Estimated by a model fitted to DFT

estimated HSE predicts that Mn_Hf–F_i in m-HfO2 (remark: shallow levels aren't counted) has a (0/+1) charge transition level above the VBM of 0.8 eV.